Estimates, from a fitted model

For each compound: ML-estimated band gap [electron volts]; ML-estimated Debye temperature θ_D [K]
Cu1.93Zn0.98Si1.03Te0.2Se3.8 (space group No. 7) is 2.2 270
Rb3NaAg12Se8 is 0.9 160
Eu(AlS2)2 is 3.0 300
SrCdSnSe4 (space group No. 43) is 2.1 190
NaDySi0.15Ge0.85O4 is 5.2 420
Ba2CoF7 is 3.0 270
KDy0.75Eu0.25S2 is 2.6 260
Ho2Te3 (space group P-4m2) is 0.79 200
Nb2PtS5 is 0.58 240
BaZr0.8Fe0.2O3 is 2.8 490
BaSbO2I is 3.3 180
S0.25Te0.75Cl4 is 2.8 150
SmNb4Ag3O13 is 2.9 380
Cs3Hf1.2Zr0.8P5S18 (space group No. 9) is 2.7 200
V5Bi5S6O32 is 2.1 330
LaCoSO is 1.0 300
V0.9Cr0.1Se is 0.48 310
Zn2Si0.92Sn0.08S4 is 3.4 330
K1.25Bi7.25Pb3.15Ba0.35Se15 is 0.50 170
Nd2Zn0.5Hg0.5Se4 is 1.8 210
CaCr1.6Y0.4O4 is 2.8 630
FeGa2.16Al0.84 is 0.32 420
Al0.92Zn0.08C is 2.5 810
Sn0.98Si0.02S is 1.2 220
Y0.95Tb0.05O1.4H0.2 (space group No. 225) is 5.0 470
BaB5.7La0.3P4O20 is 7.7 510
Li0.97K0.03CaN is 2.1 540
Ag2SeS4 is 2.0 170
Ga1.2Cu0.2Se2.8 is 1.5 220
Sr4B2N4O is 3.6 330
Mg0.03Ga1.97O3 (space group No. 12) is 4.9 560
K3.9Li0.1Ti3B6O17 is 3.5 510